a largely disordered La3Mg gate electrode on a-ZrO2, with 2 O/nm² at the interface was studied in ML-r2SCAN (remark: a learned potential made the glass), where its unrelaxed work of separation equals 4.25 J/m².
In2 Mo1 O3 in P1, No. 1 was studied in ML-r2SCAN, where its bulk modulus equals 61 GPa.
Within ML-r2SCAN, Nb4FeOs3Sb4 in P-43m is found to have a shear modulus of 81 GPa.
Ag1 Cu1 Mg1 Nb1 Te4 in I-4, No. 82 was studied in ML-r²SCAN+rVV10, where its shear modulus equals 9.0 GPa.
Within ML-r2SCAN, the (103) face of As4 Lu2 Mg1 Zr1 in I4/mmm, No. 139 is found to have a surface energy of 0.86 J/m2.
Within ML-r²SCAN+rVV10, Se5 Sn2 Sr2 in P21/c, No. 14 is found to have a predicted band gap of 1.43 eV.
La_Ce in Ce1 O2 in Fm-3m, No. 225 (in the growth environment that most promotes this defect) was studied in ML-r²SCAN with HSE06 band edges (remark: further charges may be stable), where its formation energy with Fermi level in mid gap equals 0.82 eV.
Cu_Mg in Mg1 O3 Se1 in Pnma, No. 62 was studied in ML-r²SCAN with HSE06 band edges (remark: further charges may be stable), where its transition level above valence band (+1/0) equals 0.41 eV.
Within ML-HSE06 + SOC, the AlAs0.5P0.5–Si heterointerface, coherently strained to (001)-oriented Si0.75Ge0.25 (remark: this method failed a lab check) is found to have a hole barrier from the first layer into the second of -0.44 eV.
amorphous silicon titanium oxide (Ti/(Si+Ti) = 0.46) was studied in ML-r2SCAN (remark: a learned potential made the glass), where its formation energy equals -2.94 eV/atom.
Within ML-r²SCAN+rVV10, amorphous silicon niobium oxide (Nb/(Si+Nb) = 0.2) (remark: a learned potential made the glass) is found to have a density of 2.62 g/cm³.
Within ML-r2SCAN, Al2 Be1 N4 Sn1 in Pc, No. 7 is found to have an electron effective mass of 0.32 m_e.